# Output of a DFT surrogate for materials that may not exist (not calculations)

When amorphous Zr78Al22 oxide is calculated with ML-r2SCAN+rVV10 (remark: a learned potential made the glass), the formation energy is -3.57 eV/atom.
We ran ML-r2SCAN+rVV10 on Hf26.4Si11.1Zr3.7O11.2N47.6 glass (remark: a learned potential made the glass) and found that its formation energy is -1.90 eV/atom.
We ran ML-r2SCAN+rVV10 on (Sc0.96B0.04)2O3 glass (remark: a learned potential made the glass) and found that its formation energy is -3.73 eV/atom.
When Mn-N glass (42 at.% N, balance Mn, 3.463 g/cc) is calculated with ML-r2SCAN+rVV10 (remark: a learned potential made the glass), the formation energy is 0.00 eV/atom.